Q: What does ML-r2SCAN give for the La₂HgO₄ (110) surface [C2/m]?
A: The ionization energy is 5.22 eV.

Task: estimate the ML-r2SCAN result for MgIn₁₄SnO₂₄ [P-1] (temperature: 300).
Answer: mean lattice thermal conductivity with one isotope of each element at 300 K by the Boltzmann equation in r2SCAN 9.0 W/(m K)

Task: estimate the ML-HSE06 result for S vacancy in Pb5La2S8 [C2/m] (remark: further charges may be stable).
Answer: transition level above valence band (0/-1) 1.78 eV

Task: estimate the ML-r2SCAN result for amorphous La₀.₄₈Al₀.₂₂Y₀.₁₈Nb₀.₁₂O₁.₆₂ (remark: a learned potential made the glass).
Answer: static dielectric constant 20.8

Task: estimate the ML-r2SCAN+rVV10 with HSE06 band edges result for TbAs(100) [Fm-3m]/ZnS(0001)A [P6₃mc] [4H polytype] (remark: this method failed a lab check; 4f levels left out).
Answer: electron barrier 1.53 eV

Q: What does ML-r2SCAN+rVV10 give for the CoRhSn₂ (110) surface [Fm-3m]?
A: The work function is 4.64 eV.

Q: What does ML-r2SCAN+rVV10 with HSE06 band edges give for P42/nmc ZrO2(001) on F-43m InP(100)?
A: The valence offset (film less substrate) is -3.69 eV.

Task: estimate the ML-r2SCAN result for CaZn(CO₃)₂ [P-1].
Answer: hole mass 3.7 m_e